Neither calculated nor measured, every value below is a machine-learned model's estimate of what the named method would find. Some random noise has been added.

In estimated r2SCAN+rVV10, the relaxed work of adhesion associated with CuAu (101) bonded to Nb$_{2}$C (01-11) with 1/2 ML of titanium in between (remark: this method has passed no lab check, and failed one on pairs that react) is 3.9 J m⁻².
For a S–Ag defect pair (S_O–Ag_i) in wurtzite BeO (#186), the estimated HSE06 hybrid DFT binding energy (positive if they attract) (between neutral defects) is about 0.6 eV.
For Ti at an interstitial site neighboring Cl at the O position in A-lanthanum oxide, we find the estimated HSE06 hybrid DFT E_bind for neutral defects (isolated defects minus complex) to be 0.19 eV.
Estimated dopant segregation energy (positive if the dopant prefers the semiconductor interior to every interface site) for substitutional sulfur at the interface of Si (001) with an overlayer of Tl (remark: an idealized interface) (estimated r2SCAN meta-GGA): about -2.8 eV.
